Output of a DFT surrogate for possibly hypothetical materials (not simulated directly)

Compound  Symmetry  Theory  ρ(300 K) [μΩ·cm]
Fe3Cu  Pm-3n  ML-r2SCAN  9.0
Pd<sub>4</sub>AuCu  Pmm2, #25  ML-r2SCAN  10.0
Y<sub>3</sub>Cu<sub>2</sub>Ge<sub>2</sub>Pd<sub>2</sub>Pt<sub>2</sub>  Immm, #71  ML-r2SCAN  35.9
KZn21In2Cu3  P-6m2  ML-r2SCAN  14.7
Y2Os3Si  P63/mmc  ML-r2SCAN  81
Y<sub>4</sub>Ir<sub>2</sub>Ag  R-3m, #166  ML-r2SCAN  23.3
HfZn<sub>2</sub>  Fddd, #70  ML-r2SCAN  31.1
Mg3In4Bi  C2/m  ML-r2SCAN  20.3
YHf<sub>3</sub>Al<sub>12</sub>Pd<sub>12</sub>Rh<sub>4</sub>  I-4, #82  ML-r2SCAN  46.1
CaAgBi  F-43m  ML-PBEsol+SOC  35.2
MgPdB<sub>4</sub>  P6/mmm, #191  ML-r2SCAN  15.7
CaRu<sub>3</sub>  Pm-3m, #221  ML-r2SCAN  33.5